{"formula": "Co2Pd8Pt", "sg": "#12", "case": "(13-2) surface plane", "xc": "ML-r2SCAN", "workfunction [eV]": 4.95}
{"formula": "Pt3Pb on In2AsP(110)", "xc": "ML-r2SCAN", "interfacial energy [J m⁻²]": -0.43}